# Output of a DFT surrogate for materials that may not exist

[ML-r2SCAN] CsSb(VO4)2 [P-3], calculated at 300 K: isotopically pure lattice thermal conductivity = 1.43 W/(m K)